Predictions of a model fitted to DFT for known or invented materials.

Formula & Symmetry & Functional & Work function φ [eV] \\
\hline
Th2RhMg2(001) & Cmcm, No. 63 & ML-PBEsol & 3.40 \\